Rough figures, taken from calculations and perturbed at random.

Approximate r²SCAN predicts the energy of the highest saddle point for an impurity jump for Ti migration by the vacancy mechanism in ZnSe (F-43m, zinc-blende, on Zn's site, paired with a vacancy of Zn, charge 0) to be 1.05 eV.
The approximate PBE0 functional places the (+1/0) defect level above the top of the valence band for the F–Y complex (F(O)–Y(Zr)) in zircon-type ZrSiO₄ at 0.66 eV.
In the approximate HSE description of Na as an interstitial at the interface of Si0.5Ge0.5 on Ge(001) (1.55×10¹⁴ per cm²) (remark: the alloy is an ordered stand-in), the interstitial energy in the Si₀.₅Ge₀.₅ interior with respect to the main interface site is 0.0 eV.
Based on approximate HSE, the interfacial segregation energy relative to bulk Si₀.₇₅Ge₀.₂₅ for an interstitial Cl atom at the Si₀.₇₅Ge₀.₂₅-on-Si(110) interface (1.19 × 10¹⁴ atoms per square centimeter) (remark: the alloy is an ordered stand-in) is estimated at about 0.0 eV.
